Values estimated by a neural network for real and hypothetical materials:

When Sb3Te2S8 (C2/m) is calculated with ML-DFT-r2SCAN, the enthalpy of formation is -0.07 eV per atom.
When BL SrPTe4 is calculated with ML-r2SCAN+rVV10 (remark: this method failed a lab check), the work of adhesion is 0.334 J m⁻².